{"compound": "NaAsTeO6", "space_group": "P321", "method": "ML-r²SCAN+rVV10", "shear modulus [GPa]": 46.2}
{"compound": "K2Mg3P4Sn", "space_group": "Ibam", "method": "ML-r2SCAN meta-GGA", "shear modulus [GPa]": 17.3}